Output of a DFT surrogate for known or invented materials (not simulated directly)

amorphous Y65As20Al15 oxynitride with 18% N by ML-r2SCAN (remark: a learned potential made the glass) => predicted bandgap with tail states 3.2 eV
ZnGa4Sb4Te (space group R3m), Mg on Ga's site by ML-HSE06 (remark: further charges may be stable) => (0/−) level relative to the valence band maximum 0.0 eV
NaCaMgAlS₄ (010) (space group Pc) by ML-r2SCAN+rVV10 => surface energy σ 0.6 J/m^2
Cu₂WO₅ (space group P3₁12) by ML-r2SCAN (remark: without LO-TO splitting) => highest Γ-point phonon frequency 922 1/cm
Y₂Ru₃Ga₄ (101) (space group Fmmm) by ML-r2SCAN => work function Φ 4.0 eV
Mg6MnVO8 (space group Pma2), Mn vacancy by ML-r2SCAN with HSE06 band edges (remark: further charges may be stable) => (+/0) level relative to the valence band maximum 0.6 eV
amorphous Ge₃₆As₂₉S₃₅ by ML-r2SCAN+D3 (remark: a learned potential made the glass) => formation energy -0.1 eV per atom
BaSrZn2O2Se2 (space group P3m1), F on O's site by ML-r2SCAN with HSE06 band edges (remark: further charges may be stable) => (+/0) level relative to the valence band maximum 3.0 eV
ZrIr₂ on a 6H-SiC (000-1) substrate by ML-r2SCAN => γ_int 1.2 J/m^2
Sr₂₀Mg₁₅Co₂Ir₃ (space group P4/mmm) by ML-r2SCAN => bulk elastic modulus 23 GPa
InGaSbAs (space group Pca2₁) by ML-HSE06 => predicted electronic band gap 0.6 eV
CsRb₂K(TeO₃)₂ (space group P321) by ML-r2SCAN (remark: without LO-TO splitting) => highest Γ-point phonon frequency 778 1/cm
amorphous SiO2/HfO2 with an oxide layer of 75% P and 25% Rb by ML-r2SCAN (remark: a learned potential made the glass; this method failed a lab check; the HfO2 is largely crystalline) => Vth shift -0.98 V
copper(II) metavanadate (CuV₂O₆) (space group C2/m) by ML-r2SCAN and HSE06 => electronic contribution to the dielectric constant 4.9
TiCr2Si6 (space group C222), Si migration by the interstitial mechanism, path: the easiest by ML-r2SCAN on a learned potential's paths => migration energy ΔEm 0.6 eV
Sr₂(PO₄)F (space group Pbcm) by ML-r2SCAN => bulk elastic modulus 81 GPa
C₈H₁₄B₂F₈N₂ (space group R3) by ML-r2SCAN+rVV10 => electron effective mass m* 4 mₑ
CsAgO (space group I4/mmm), La on the Ag site by ML-r2SCAN+rVV10 with HSE06 band edges (remark: further charges may be stable) => (+/0) level relative to the valence band maximum 2.3 eV
Sm₂InN (space group Cmcm) by ML-r2SCAN => unscreened plasma frequency 3.0 eV
W2SiO6 (space group P-3m1) by ML-r2SCAN+rVV10 => E_f -2.4 eV per atom
Mg₈Se₇S (space group F-43m), migration of the Mg vacancy, ion charge: 2, path: the easiest by ML-r2SCAN on a learned potential's paths => migration energy ΔEm 0.8 eV
interface of Hg₀.₂₅Zn₀.₇₅S₀.₁₂₅Te₀.₈₇₅ with In₀.₁₈₇₅Al₀.₇₅Ga₀.₀₆₂₅As₀.₁₈₇₅Sb₀.₈₁₂₅ (substrate: In₀.₄₃₇₅Ga₀.₅₆₂₅Sb(001)) by ML-HSE06 + spin-orbit coupling (remark: this method failed a lab check) => band offset CBM(In₀.₁₈₇₅Al₀.₇₅Ga₀.₀₆₂₅As₀.₁₈₇₅Sb₀.₈₁₂₅) − CBM(Hg₀.₂₅Zn₀.₇₅S₀.₁₂₅Te₀.₈₇₅) 0.5 eV
cobalt monoantimonide (CoSb) (space group P6₃/mmc), (11-23) facet by ML-r2SCAN+rVV10 => work function Φ 4.7 eV
La₂MoS₆ (101) (space group I4₁/acd) by ML-r2SCAN => surface energy σ 0.4 J/m^2
BaMnO3 (space group P63/mmc), Se on Mn's site by ML-DD-RSH-CAM (remark: further charges may be stable) => (0/−) level relative to the valence band maximum 4.1 eV
NaOH·H₂O (space group C2/m), at T = 300 K by ML-r2SCAN+rVV10 => lattice contribution to thermal conductivity in the isotopically pure limit 4 W/mK
Na₂BiNbO₆ (space group P2₁/c) by ML-r2SCAN => predicted electronic band gap 1.8 eV
largely disordered Pt₃Sr deposited on a-HfO₂ by ML-r2SCAN (remark: a learned potential made the glass) => work of separation W_sep without relaxation 2.7 J/m^2
Cr₂Fe₃Ga₂ (space group R3m) by ML-r2SCAN => shear modulus 56 GPa
Ca₂I₃Br (space group P-3m1) by ML-HSE06 => electronic contribution to the dielectric constant 3.4
amorphous Si83Mg17 oxynitride with 30% N by ML-r2SCAN (remark: a learned potential made the glass) => dielectric constant κ (static) 6.3
La₂(SO₃)₃ (space group Pnma), Sm on the La site by ML-r2SCAN with HSE06 band edges (remark: further charges may be stable; 4f levels left out) => (0/−) level relative to the valence band maximum 4.4 eV